{"compound": "amorphous As oxynitride with 5% N", "method": "ML-r2SCAN meta-GGA", "remark": "a learned potential made the glass", "formation energy per atom [eV/atom]": -1.72}
{"compound": "amorphous Al37Si32La31 oxide", "method": "ML-r2SCAN meta-GGA", "remark": "a learned potential made the glass", "formation energy per atom [eV/atom]": -3.29}
{"compound": "magnesium silicon yttrium oxide glass (Mg0.48Si0.37Y0.15O1.445)", "method": "ML-r2SCAN meta-GGA", "remark": "a learned potential made the glass", "formation energy per atom [eV/atom]": -3.08}
{"compound": "Se-Si-Sb glass (14 at.% Si and 7 at.% Sb, balance Se)", "method": "ML-r2SCAN+D3", "remark": "a learned potential made the glass", "formation energy per atom [eV/atom]": -0.15}
{"compound": "Te-Li-Ge-Sb glass (8 at.% Li, 7 at.% Ge and 3 at.% Sb, balance Te)", "method": "ML-r2SCAN+D3", "remark": "a learned potential made the glass", "formation energy per atom [eV/atom]": 0.00}
{"compound": "amorphous As20Sb9Ga37S34", "method": "ML-r2SCAN+D3", "remark": "a learned potential made the glass", "formation energy per atom [eV/atom]": -0.40}
{"compound": "amorphous Sr60Si40 oxide", "method": "ML-r2SCAN meta-GGA", "remark": "a learned potential made the glass", "formation energy per atom [eV/atom]": -3.17}
{"compound": "SiScYON glass (24.7 at.% Si, 7.2 at.% Sc, 3.9 at.% Y, 60.3 at.% O and 3.9 at.% N)", "method": "ML-r2SCAN meta-GGA", "remark": "a learned potential made the glass", "formation energy per atom [eV/atom]": -3.01}